Estimates, from a fitted model

For each compound: ML-estimated optical refractive index; ML-estimated enthalpy of formation [eV/at.]; ML-estimated indentation hardness [HV]
Cs2TiF5, 1.4 -3.4 240
Mg0.67Cr2.33O4, 2.2 -2.5 1708
Cd0.26Mn0.74Te (F-43m), 2.7 -0.50 114
Ca1.98Na0.02Co0.01Al0.01SiO4, 1.7 -3.4 711
Dy6TeO12 (R-3), 2.0 -3.4 959
Na2BAg4ClO4, 1.9 -1.2 195
Na2CsI2GeCl3, 1.9 -1.5 84
K8Be6Nb2PbO16, 1.8 -2.5 406
Tl2SrSe2O14H12, 1.6 -1.1 117
Gd2ZnH12S2O14, 1.6 -1.7 224
Cu2CdI4, 2.3 -0.52 101
BeBiGeO4(OH), 2.0 -1.8 590
BiI0.41Br0.59, 3.3 -0.42 62
Sn0.2Ge0.8Te2 (P21/c), 3.5 -0.15 149
Cs3LiFeCl6, 1.6 -2.0 98
Na2Ni2(SeO4)3, 1.7 -1.2 325
TlZn4Ag5Te6O26, 2.1 -1.1 528
Pb2ZrN2O3, 2.7 -1.4 359
Ba3ZnSnO6, 2.0 -2.6 621
Cs2SmH4ClO4, 1.6 -2.0 145
K3AlP3NO9, 1.6 -2.6 369
NaAuC2N2 (R-3), 1.7 0.09 149
K2BeCl4, 1.5 -2.1 56
RbAlSiO4, 1.5 -3.1 693
TiTl2Cd2Cl10, 1.9 -1.4 83
ZnV2H4O4, 2.0 -1.4 427
Ba4Ti2P2O13, 1.9 -3.2 649
I2SiSe2O2F2, 2.1 -1.3 165
Ba1.2Sr0.8Tl2CuO6, 2.5 -1.7 451
SrZn(CO3)2, 1.7 -2.1 399
NH4MnBr3, 1.8 -0.77 83
Br2Ca0.4Sr0.6, 1.7 -2.4 46.1